Q: What does ML-HSEsol give for Cs20NiAs3O16F8 (P1, triclinic)?
A: The formation energy is -1.89 eV per atom.

Task: estimate the ML-r2SCAN result for the (100) facet of K6Co2O5 (potassium cobalt oxide) (P42/mnm, tetragonal).
Answer: ionization energy 1.77 eV

Q: What does ML-r2SCAN+rVV10 with HSE06 band edges give for tetragonal Rb2HgO2 (001) on cubic RbCaF3 (100)?
A: The valence offset (film less substrate) is 3.00 eV.

Q: What does ML-r2SCAN give for K in Ti at 900 K?
A: The free energy of segregation to grain boundaries is -0.48 eV.

Q: What does ML-r2SCAN give for amorphous SiO2/HfO2 with an oxide layer of 50% Ce and 50% Sc, at 10.9×10¹⁴ cations/cm² (remark: a learned potential made the glass; this method failed a lab check; the HfO2 is largely crystalline)?
A: The threshold shift is -0.382 V.

Q: What does ML-r2SCAN+rVV10 give for Ba2La3Cd3AgP4Se3 (Fddd, orthorhombic)?
A: The formation energy is -1.40 eV per atom.

Task: estimate the ML-r2SCAN+rVV10 with HSE06 band edges result for tetragonal BaHBr (001) on cubic CaF2 (110).
Answer: valence offset (film less substrate) 3.35 eV

Task: estimate the ML-r2SCAN+rVV10 result for a neutral N vacancy in Mg2(CH2O2N)(BO3) (C2) (N-rich).
Answer: formation energy 3.59 eV